Surrogate-model predictions

1. Cmcm ScSi(010) on Pm-3n Mo3Ge(100): ML-predicted r²SCAN+rVV10 work of separation W_sep 2.87 J/m^2
2. hexagonal WSe2(0001) with a hexagonal MoC(10-11) overlayer: ML-predicted r²SCAN+rVV10 (remark: this method failed a lab check: work of separation) work of separation W_sep 0.93 J/m^2
3. cubic KZnF3(110) with a tetragonal TaO2(100) overlayer: ML-predicted r²SCAN+rVV10 (remark: this method failed a lab check: work of separation) work of separation W_sep 1.17 J/m^2
4. tetragonal Fe2B(101) with a bcc Ta(110) overlayer: ML-predicted r²SCAN+rVV10 work of separation W_sep 4.74 J/m^2